Machine-learning estimates, not calculations

| Formula | System | Functional | Reaction energy gain for Li_Hf(-3) + Sc_Hf(-1) → Li_Hf–Sc_Hf(-4) [eV] |
|---|---|---|---|
| ferroelectric orthorhombic HfO2 | nearest-neighbour configuration of Li at a site normally held by Hf and Sc occupying one Hf site | estimated HSE06 | -0.39 |